Machine-learning estimates, not calculations

## Ta4AlC3(0001) (P63/mmc)/LaAsTe(100) (Pnma) junction
ML-r2SCAN+rVV10 results
remark: this method failed a lab check: work of separation
work of separation (WoS): 2.3 J m-2

## I4/mmm Pt2Si(101) on Pbam Ru5Si3(110)
ML-r2SCAN+rVV10 results
work of separation (WoS): 3.4 J m-2

## ErMg(100) (Pm-3m)/Sr2ZnN2(001) (I4/mmm) junction
ML-r2SCAN+rVV10 results
remark: this method failed a lab check: work of separation
work of separation (WoS): 2.3 J m-2

## CaTiO3(100) (Pnma)/PbSe(110) (Fm-3m) junction
ML-r2SCAN+rVV10 results
work of separation (WoS): 0.5 J m-2